Estimates for ideal, clean interfaces

- hexagonal NbN (10-10)/cubic YPt3 (111): estimated r2SCAN+rVV10 work of separation 2.33 J/m²
- rhombohedral LiPb (10-11)/monoclinic Y2GeO5 (20-1): estimated r2SCAN+rVV10 (remark: this method failed a lab check: work of separation) work of separation 0.99 J/m²
- tetragonal TiAl (110)/tetragonal MgSiAs2 (110): estimated r2SCAN+rVV10 (remark: this method failed a lab check: work of separation) work of separation 1.8 J/m²
- β-Ta2N (0001)/kagome CoSn (20-21): estimated r2SCAN+rVV10 work of separation 4.21 J/m²
- tetragonal CaHI (001)/cubic InSb (100): estimated r2SCAN+rVV10 work of separation 0.18 J/m²
- fcc Pt (100)/hexagonal NdGa2 (10-11): estimated r2SCAN+rVV10 work of separation 4.42 J/m²
- CsCl-type TmTl (111)/C15 ZrW2 (111): estimated r2SCAN+rVV10 work of separation 3.83 J/m²
- antifluorite Rh2P (111)/orthorhombic SrCaSi (100): estimated r2SCAN+rVV10 (remark: this method failed a lab check: work of separation) work of separation 1.83 J/m²